ML estimates for materials that may not exist (not calculations)

We ran ML-r²SCAN on Mg<sub>8</sub>PdRh<sub>2</sub> in C2/m and found that its energy of formation is -0.4 eV/atom.
When Pt(111) on BaO(001) (rock salt structure) is calculated with ML-r2SCAN+rVV10 with HSE06 band edges, the electron barrier is 2.1 eV.
We ran ML-r²SCAN on the a-HfO<sub>2</sub>/CuSi interface, interfacial oxygen 4.5 nm⁻² (remark: a learned potential made the glass) and found that its unrelaxed work of separation is 3.1 J/m².
When Rh<sub>5</sub>Ti<sub>4</sub>Zn in P4/mmm is calculated with ML-r²SCAN, the bulk modulus is 200 GPa.
We ran ML-r2SCAN with hybrid band edges on the a-ZrO<sub>2</sub>–SiGe<sub>3</sub> interface (remark: a learned potential made the glass; this method failed a lab check) and found that its electron barrier is 1.8 eV.
When 1L-WSSe (Se side down) in contact with NbN(100) is calculated with ML-r2SCAN+rVV10, the unrelaxed work of separation is 0.8 J/m².
We ran ML-r²SCAN on the Cu–Cd antisite pair in AlCd<sub>2</sub>CuS<sub>4</sub> in I-42m (charge: 0) and found that its energy to exchange two nearby atoms is 0.3 eV.
When the β-Al<sub>0.75</sub>In<sub>0.5</sub>Ga<sub>0.75</sub>O<sub>3</sub>/β-Al<sub>0.25</sub>In<sub>0.25</sub>Ga<sub>1.5</sub>O<sub>3</sub> interface grown on β-Ga<sub>2</sub>O<sub>3</sub>(010) is calculated with an ML model of a dielectric-dependent hybrid+SOC (remark: this method failed a lab check), the hole barrier from the first layer into the second is 0.0 eV.
We ran ML-r2SCAN+rVV10 on a-Ge<sub>42</sub>P<sub>41</sub>As<sub>17</sub> (remark: a learned potential made the glass) and found that its Young's modulus is 58 GPa.
We ran ML-r²SCAN on Au<sub>2</sub>Cl<sub>2</sub>Mg<sub>2</sub>S<sub>2</sub>Si(1 0 0) in I-4m2 and found that its ionization energy is 5.6 eV.
We ran ML-r2SCAN+rVV10 on rhombohedral SnSb<sub>2</sub>Te<sub>4</sub>(0001) on top of cubic Al(100) (remark: this method failed a lab check) and found that its work of separation is 0.5 J/m².
We ran ML-r²SCAN on AgGa<sub>2</sub>S<sub>4</sub> in C2/c and found that its plasma frequency is 1.4 eV.
We ran ML-r2SCAN+rVV10 on orthorhombic ZrSi(010) on top of hexagonal Co(0001) (remark: this method failed a lab check) and found that its work of separation is 3.6 J/m².
When AsN2Br5 in Immm is calculated with ML-r2SCAN+rVV10, the hole mass is 2.1 m_e.
When the orthorhombic FeP<sub>2</sub>(010)/tetragonal Ca<sub>4</sub>Bi<sub>2</sub>O(001) heterojunction is calculated with ML-r2SCAN+rVV10 with HSE06 band edges, the valence offset (film less substrate) is -1.2 eV.
When the cubic YPtSb(110)/cubic GaP(110) heterojunction is calculated with ML-r2SCAN+rVV10 with HSE06 band edges, the valence offset (film less substrate) is 1.1 eV.